Estimates, from a fitted model

Columns: ML-estimated band gap [electron volts]; ML-estimated formation enthalpy [eV/atom]
HfS$_{0.5}$Se$_{1.5}$: 1.3 -1.56
GaNbO3Se: 2.4 -2.15
AgCs$_2$Se$_4$Ta: 2.3 -1.05
La$_2$Lu$_2$O$_{12}$Os$_3$: 0.25 -2.56
Pt$_{0.1}$Mg$_{0.9}$S: 3.2 -1.57
SnS$_{1.11}$Se$_{0.89}$: 1.7 -0.48
Nd$_3$WCl$_{1.2}$Br$_{1.8}$O$_6$: 3.4 -3.01
AsCsS$_4$Sr: 2.9 -1.19
GaK$_3$Sb$_2$: 0.9 -0.50
Cs$_2$AgCuBr$_{5.56}$I$_{0.44}$: 1.3 -1.10
Ga$_{0.026}$Si$_{0.1938}$Ge$_{0.7752}$W$_{0.005}$O$_2$: 5.3 -2.19
NCl$_{0.01}$I$_{0.99}$: 2.0 0.55
K$_{0.75}$Rb$_{0.25}$NbSe: 1.1 -0.92
Ag$_3$K$_2$NdO$_4$: 2.3 -1.50
In$_{0.72}$As$_{1.28}$Te$_{0.15}$: 0.8 -0.21
Cs$_2$WO$_{0.47}$Cl$_{5.53}$ [Fm$\bar{3}$m, no. 225]: 1.3 -1.75